Al3BePSeS4 (P31c, No. 159) by ML-r²SCAN → shear modulus 20.4 GPa
BiLaGeO6 (P312, No. 149), (11-22) surface plane by ML-r²SCAN → surface energy 0.96 J/m2
amorphous Ni64Sr27Hf9 oxide by ML-r²SCAN with HSE06's shift (remark: a learned potential made the glass; this method failed a lab check) → predicted Tauc gap 4.00 eV
glassy Al0.46Hf0.41Si0.13O1.77 by ML-r²SCAN+rVV10 (remark: a learned potential made the glass) → formation energy -3.40 eV/atom
Pt4Zn10Be6Se5S15 (Fmm2, No. 42) by ML-r²SCAN → electron effective mass 0.87 m_e
gallium vanadate (GaVO4) (Cmcm, No. 63), Cl_O defect, growth conditions most conducive to defect formation by ML-r²SCAN with HSE06 band edges (remark: further charges may be stable) → formation energy with Fermi level in mid gap 1.47 eV
ErCsP4O12 (P2_1/c, No. 14), (101) surface plane by ML-r²SCAN (remark: 4f levels left out) → ionization potential 7.04 eV
Ti12ScCuO26 (P-1, No. 2), (-111) surface plane, from the bulk band edges by ML-r²SCAN+U → ionization potential 5.58 eV